Machine-learning estimates, not calculations

3C-SiC, palladium on the carbon site paired with substitutional sulfur on the carbon sublattice by ML-estimated HSE06 → binding energy (positive if they attract) (Pd_C(+1) + S_C(+2) → Pd_C–S_C(+3)) -0.75 eV